Q: What does an ML model of a dielectric-dependent hybrid + SOC give for the NaNbO$_{3}$/BaGeO$_{3}$ heterojunction, coherently strained to (001)-oriented Ba$_{0.5}$Pb$_{0.5}$Ti$_{0.25}$Ge$_{0.75}$O$_{3}$ (remark: this method failed a lab check)?
A: The barrier height for holes going from NaNbO$_{3}$ to BaGeO$_{3}$ is -0.25 eV.

Task: estimate the ML model of a dielectric-dependent hybrid + SOC result for β-Al0.25Ga1.75O3/β-Al1.25In0.25Ga0.5O3 on β-Al0.5Ga1.5O3(−201) (remark: this method failed a lab check).
Answer: barrier height for holes going from β-Al$_{0.25}$Ga$_{1.75}$O$_{3}$ to β-Al$_{1.25}$In$_{0.25}$Ga$_{0.5}$O$_{3}$ 0.06 eV

Q: What does an ML model of a dielectric-dependent hybrid + SOC give for Sr0.5Pb0.5Hf0.5Ge0.5O3/KTaO3 on K0.5Ag0.5Ta0.5Nb0.5O3(001) (remark: this method failed a lab check)?
A: The barrier height for holes going from Sr$_{0.5}$Pb$_{0.5}$Hf$_{0.5}$Ge$_{0.5}$O$_{3}$ to KTaO$_{3}$ is 0.92 eV.

Q: What does an ML model of a dielectric-dependent hybrid + SOC give for the β-Ga$_{2}$O$_{3}$/β-(Al$_{x}$Ga$_{1-x}$)$_{2}$O$_{3}$ (x = 0.125) heterojunction, coherently strained to (010)-oriented β-Al$_{1.25}$In$_{0.5}$Ga$_{0.25}$O$_{3}$ (remark: this method failed a lab check)?
A: The barrier height for holes going from β-Ga$_{2}$O$_{3}$ to β-Al$_{0.25}$Ga$_{1.75}$O$_{3}$ is -0.04 eV.